Formula & Space group & Functional & ρ(300 K) [μΩ cm] \\
\hline
HfTa3Fe4P4 & I4mm & ML-r2SCAN & 71 \\